Estimates for ideal, clean interfaces

cubic YIr2 (110) covered by hexagonal Mo2GaC (0001)
functional: ML-r2SCAN+rVV10
work of separation: 5.04 J m⁻²

rock-salt InTe (110) covered by CsCl-type NdCd (110)
functional: ML-r2SCAN+rVV10
work of separation: 1.55 J m⁻²

ferroelectric orthorhombic HfO2 (100) covered by orthorhombic NiSi (011)
functional: ML-r2SCAN+rVV10
remark: this method failed a lab check: work of separation
work of separation: 1.53 J m⁻²

tetragonal Ba2ZrO4 (110) covered by triclinic CaGe2O5 (10-1)
functional: ML-r2SCAN+rVV10
work of separation: 1.72 J m⁻²

Fm-3m Cu(111) on I4/mcm Hf2Si(101)
functional: ML-r2SCAN+rVV10
work of separation: 3.19 J m⁻²

Zr (0001) on top of ZrC (110)
functional: ML-r2SCAN+rVV10
remark: this method has passed no lab check, and failed one on pairs that react
work of separation: 4.54 J m⁻²

hexagonal Co (0001) covered by pyrite-type PdAs2 (110)
functional: ML-r2SCAN+rVV10
work of separation: 2.47 J m⁻²

tetragonal HfO2 (100) covered by cubic TmAu (110)
functional: ML-r2SCAN+rVV10
remark: this method failed a lab check: work of separation
work of separation: 2.39 J m⁻²

Fdd2 Ba3P4(010) on R-3m TlErS2(0001)
functional: ML-r2SCAN+rVV10
work of separation: 0.45 J m⁻²

tetragonal ZnP2 (001) covered by cubic FeNi3 (100)
functional: ML-r2SCAN+rVV10
remark: this method failed a lab check: work of separation
work of separation: 2.85 J m⁻²

monoclinic CuAl (001) covered by hexagonal LaGa2 (10-12)
functional: ML-r2SCAN+rVV10
work of separation: 2.36 J m⁻²

Pt(111) on MoSi2(110) (molybdenum disilicide structure)
functional: ML-r2SCAN+rVV10
remark: this method has passed no lab check, and failed one on pairs that react
work of separation: 4.23 J m⁻²

WC-type ZrTe (11-20) covered by tetragonal Ti5Si4 (001)
functional: ML-r2SCAN+rVV10
work of separation: 2.36 J m⁻²

B2 YAg (110) covered by antifluorite Rh2P (100)
functional: ML-r2SCAN+rVV10
work of separation: 4.06 J m⁻²

cubic Mg2Sn (111) covered by tetragonal VNi3 (112)
functional: ML-r2SCAN+rVV10
remark: this method failed a lab check: work of separation
work of separation: 2.11 J m⁻²

tetragonal Ta3B2 (110) covered by fcc Au (110)
functional: ML-r2SCAN+rVV10
work of separation: 3.9 J m⁻²

cubic BP (110) covered by monoclinic Ga2Se3 (010)
functional: ML-r2SCAN+rVV10
work of separation: 0.89 J m⁻²

tetragonal InGaAs2 (100) [zincblende (110)] covered by fcc Au (100)
functional: ML-r2SCAN+rVV10
remark: this method failed a lab check: work of separation
work of separation: 1.43 J m⁻²

P-3m1 TiS2(0001) on Fd-3m C(111)
functional: ML-r2SCAN+rVV10
work of separation: 1.46 J m⁻²

orthorhombic Zr3AlN (001) covered by tetragonal PaAs2 (001)
functional: ML-r2SCAN+rVV10
work of separation: 2.36 J m⁻²

orthorhombic BaSiN2 (010) covered by AlB2-type ThNi2 (10-11)
functional: ML-r2SCAN+rVV10
remark: this method failed a lab check: work of separation
work of separation: 0.71 J m⁻²

F-43m GaSb(110) on P-3m1 TiS2(0001)
functional: ML-r2SCAN+rVV10
work of separation: 0.28 J m⁻²

hexagonal MgB2 (10-11) covered by hexagonal Ru7B3 (10-10)
functional: ML-r2SCAN+rVV10
work of separation: 3.9 J m⁻²

orthorhombic Mg2SiO4 (100) covered by λ-LaBO3 (011)
functional: ML-r2SCAN+rVV10
work of separation: 2.01 J m⁻²